Q: What does ML-r²SCANh give for orthorhombic CuIn2SiO6 in Ibca?
A: The static permittivity is 10.0.

Task: estimate the ML-DFT-r2SCAN result for orthorhombic NaSrPbInS4 in Imma.
Answer: static permittivity 45.1

Task: estimate the ML-r²SCAN+U and HSE06 result for CaLaMnWO6 in Pc.
Answer: electronic permittivity 4.79

Task: estimate the ML-HSE06 + spin-orbit coupling result for the AlAs0.5Sb0.5/CdSe heterojunction on a (001) GaAs0.375Sb0.625 substrate (remark: this method failed a lab check).
Answer: electron barrier from the first layer into the second -1.08 eV